Machine-learning estimates, not calculations

[surrogate r²SCAN+rVV10] cubic HoRh(111)/hexagonal Y₅Si₃(0001): ideal work of separation = 3.35 J m-2